Calculated results with some random noise added

We ran approximate HSE06 on an extra N atom between lattice sites paired with B on the Ga sublattice at nearest-neighbour distance in α-GaN and found that its transition level above valence band (+3/+2) is 0.44 eV.
We ran approximate HSE06 on a Sr atom occupying a Hf site beside C replacing an O atom in HfZrO4 (Pc) (an ordered alloy) and found that its -2/-3 charge-state transition energy above the VBM is 4.01 eV.
When the Zr_Hf substitutional defect paired with the Al_Hf substitutional defect at nearest-neighbour distance in HfO2 (Pca21) is calculated with approximate HSE06 (remark: the host may rearrange around Al_Hf–Zr_Hf(+2)), the transition level above valence band (+2/+1) is 0.51 eV.
We ran approximate HSE06 on a La_Al substitution paired with Zn in place of one Al atom in α-Al2O3 (remark: La_Al–Zn_Al(+3) may not be converged; the host may rearrange around La_Al–Zn_Al(+2); the host may rearrange around La_Al–Zn_Al(+3)) and found that its thermodynamic +3/+2 level above the valence band is 0.1 eV.
We ran approximate HSE06 on the nearest-neighbour pair of the Mg-on-Zr substitution and one H atom in an interstitial position in monoclinic ZrO2 (P21/c) (remark: the host may rearrange around Mg_Zr–H_i(+1)) and found that its transition level above valence band (+1/-1) is 1.73 eV.
We ran approximate HSE06 on Hf on Si's site next to S on O's site in α-quartz SiO2 (remark: Hf_Si–S_O(+3) may not be converged; the host may rearrange around Hf_Si–S_O(+2)) and found that its +3/+2 charge-state transition energy above the VBM is 1.62 eV.
We ran approximate HSE06 on Mg on the Ga site beside Ca at a Ga site in β-Ga2O3 (remark: the host may rearrange around Ca_Ga–Mg_Ga(+1)) and found that its thermodynamic +1/0 level above the valence band is 0.59 eV.
When the Be_Al-S_N pair in wurtzite AlN (P63mc) is calculated with approximate HSE06, the +1/0 ionization level above the VBM is 0.19 eV.